Estimates, from a fitted model

Columns: ML-estimated highest phonon frequency [cm⁻¹]; ML-estimated formation enthalpy [eV/atom]; ML-estimated volume per atom [Å³]
Te1.97Nb0.03Pd [P-3m1, no. 164] 187, -0.31, 24
Rb2AlPdCl9 439, -1.6, 29
MnPS1.17Se1.83 567, -0.57, 23
LuGa3(FeO3)4 719, -2.2, 10.4
CaGd2CuO5 671, -3.0, 13.0
Na0.8K0.2C8 1579, 0.03, 11.0
RbAg3(IrO3)2 671, -0.73, 14.8
GdFe3(AlO3)4 789, -2.8, 9.7